compound; symmetry; method; Im ε_inter at ħω = 3 eV
orthorhombic MnCuZn₂; Pmmm; ML-r2SCAN meta-GGA; 11.7
orthorhombic RhIrPt; Pmmn; ML-r2SCAN meta-GGA; 14.5
monoclinic ordered Au₃In₀.₅Al₁.₅; P2₁/m; ML-r2SCAN meta-GGA; 9.9
orthorhombic CeInGe; Cmcm; ML-r2SCAN+rVV10; 16.2